## Gd₂Zr₂CrCuMoO₁₄ (001) surface [P1̄, No. 2]
an ML model of the study of adsorption in HSE06 (starting from r²SCAN's structures) results
H adsorption energy (HSE06): -1.4 eV

## MgRh₂O₄ [Fd3̄m, No. 227]
ML-r2SCAN results
average lattice thermal conductivity κL at 300 K without isotope scattering (Boltzmann transport equation, r2SCAN): 59 W/m-K

## FeCo₅Ni₂ [I4/mmm, No. 139]
ML-r2SCAN results
formation energy from the elements: 0.0 eV per atom

## rhombohedral RbNdO₂(0001) covered by cubic ZrMo₂(111)
ML-r²SCAN+rVV10 with HSE06 band edges results
remark: this method failed a lab check; 4f levels left out
n-type barrier height: 4.1 eV